{"compound": "NaAlTe2Pt3S6", "space_group": "C2, monoclinic", "method": "ML-HSE06", "predicted band gap [eV]": 1.7}
{"compound": "La2LiCsS4", "space_group": "P-6m2, hexagonal", "method": "ML-HSE06", "predicted band gap [eV]": 3.1}
{"compound": "GaCuTeSe", "space_group": "R3m, rhombohedral", "method": "ML-HSE06", "predicted band gap [eV]": 0.1}
{"compound": "CrCoY2O6", "space_group": "P3, trigonal", "method": "ML-HSE06", "predicted band gap [eV]": 3.4}